Surrogate-model predictions

Formula  Theory  Remark  Result
film of AlSb(110) (F4̄3m) on Rh₂S₃(010) (Pbcn)  ML-predicted r2SCAN+rVV10  -  separation work 1.69 J m⁻²
film of FePt(100) (P4/mmm) on HfB₁₂(100) (Fm3̄m)  ML-predicted r2SCAN+rVV10  -  separation work 4.66 J m⁻²
Cmcm ZrTe5(010) on P21/c Ag2SiS3(10-1)  ML-predicted r2SCAN+rVV10  this method failed a lab check: work of separation  separation work 0.23 J m⁻²
film of WSi₂(101) (I4/mmm) on OsAs₂(010) (Pnnm)  ML-predicted r2SCAN+rVV10  this method failed a lab check: work of separation  separation work 2.39 J m⁻²
Fm-3m Pd(111) on P63/mmc Os(10-10)  ML-predicted r2SCAN+rVV10  -  separation work 4.98 J m⁻²
film of NbSi₂(0001) (P6₂22) on ZrIr₃(100) (Pm3̄m)  ML-predicted r2SCAN+rVV10  -  separation work 5.42 J m⁻²
NiAl(110)/Ti-terminated Ti₂GaC(0001) stack  ML-predicted r2SCAN+rVV10  this method has passed no lab check, and failed one on pairs that react  ideal work of separation (W_sep) 4.21 J m⁻²
film of ErAs(100) (Fm3̄m) on MoC(101̄0) (P6̄m2)  ML-predicted r2SCAN+rVV10  -  separation work 2.32 J m⁻²